These calculated values have been blurred a little, so none is exact

Task: estimate the approximate r2SCAN result for copper diffusing interstitially in zirconium dioxide (ZrO2) [P21/c, monoclinic] (monoclinic, q=+2, unpaired electrons: 1).
Answer: migration barrier for 3D percolation 2.66 eV